melt-quenched amorphous Se0.46Ge0.35As0.19 | ML-r2SCAN (remark: a learned potential made the glass) | low-frequency dielectric constant: 14
amorphous Zn76Mo24 oxide | ML-r2SCAN (remark: a learned potential made the glass) | low-frequency dielectric constant: 15
melt-quenched amorphous La0.36Sr0.26Ge0.19Ta0.19O1.66 | ML-r2SCAN (remark: a learned potential made the glass) | low-frequency dielectric constant: 17
melt-quenched amorphous hafnium aluminum zirconium lanthanum oxynitride (Al/(Hf+Al+Zr+La) = 0.17, Zr/(Hf+Al+Zr+La) = 0.12, La/(Hf+Al+Zr+La) = 0.11, N/(N+O) = 0.4) | ML-r2SCAN (remark: a learned potential made the glass) | low-frequency dielectric constant: 22
amorphous Nb49Bi18La18Mg15 oxide | ML-r2SCAN (remark: a learned potential made the glass) | low-frequency dielectric constant: 24
melt-quenched amorphous hafnium strontium oxynitride (Sr/(Hf+Sr) = 0.32, N/(N+O) = 0.48) | ML-r2SCAN (remark: a learned potential made the glass) | low-frequency dielectric constant: 19
melt-quenched amorphous Te0.33Ge0.3As0.23Se0.14 | ML-r2SCAN (remark: a learned potential made the glass) | low-frequency dielectric constant: 20
melt-quenched amorphous Nb0.45La0.39Mg0.16O1.87 | ML-r2SCAN (remark: a learned potential made the glass) | low-frequency dielectric constant: 22
melt-quenched amorphous Ti0.39Ga0.24In0.21Sn0.16O1.77 | ML-r2SCAN (remark: a learned potential made the glass) | low-frequency dielectric constant: 18
amorphous Si39Zr36Sn25 oxide | ML-r2SCAN (remark: a learned potential made the glass) | low-frequency dielectric constant: 11
amorphous Ti44Nb30Hf15Ni11 oxide | ML-r2SCAN (remark: a learned potential made the glass) | low-frequency dielectric constant: 25
melt-quenched amorphous Si0.64Na0.36O1.46 | ML-r2SCAN (remark: a learned potential made the glass) | low-frequency dielectric constant: 5.5
amorphous Mg37Te22Ga21Zr20 oxide | ML-r2SCAN (remark: a learned potential made the glass) | low-frequency dielectric constant: 15
melt-quenched amorphous La0.52Si0.48O1.74 | ML-r2SCAN (remark: a learned potential made the glass) | low-frequency dielectric constant: 15
a-In0.39Sb0.33Al0.28 | ML-r2SCAN (remark: a learned potential made the glass) | low-frequency dielectric constant: 24
melt-quenched amorphous Ta0.82Ca0.11Ti0.07O2.3 | ML-r2SCAN (remark: a learned potential made the glass) | low-frequency dielectric constant: 19
melt-quenched amorphous Bi0.72Ta0.17Mg0.11O1.62 | ML-r2SCAN (remark: a learned potential made the glass) | low-frequency dielectric constant: 26
melt-quenched amorphous aluminum silicon oxynitride (Si/(Al+Si) = 0.37, N/(N+O) = 0.22) | ML-r2SCAN (remark: a learned potential made the glass) | low-frequency dielectric constant: 8
amorphous N40Si34Ga26 oxide | ML-r2SCAN (remark: a learned potential made the glass) | low-frequency dielectric constant: 6.0
melt-quenched amorphous zinc silicon yttrium oxynitride (Si/(Zn+Si+Y) = 0.24, Y/(Zn+Si+Y) = 0.18, N/(N+O) = 0.41) | ML-r2SCAN (remark: a learned potential made the glass) | low-frequency dielectric constant: 14
melt-quenched amorphous La0.38Te0.37Zr0.25O1.81 | ML-r2SCAN (remark: a learned potential made the glass) | low-frequency dielectric constant: 19
melt-quenched amorphous Ga0.61Nb0.32Ta0.07O1.89 | ML-r2SCAN (remark: a learned potential made the glass) | low-frequency dielectric constant: 14
melt-quenched amorphous Se0.6Ge0.22As0.18 | ML-r2SCAN (remark: a learned potential made the glass) | low-frequency dielectric constant: 10
melt-quenched amorphous Te0.83Ca0.17O1.83 | ML-r2SCAN (remark: a learned potential made the glass) | low-frequency dielectric constant: 20